# A fitted model's guesses for real and hypothetical materials (not simulated directly)

ML-HSE06 gives a-SbTe (atomic ratio Sb:Te = 7:93) (remark: a learned potential made the glass) a predicted band gap excluding tail states of 1.06 eV.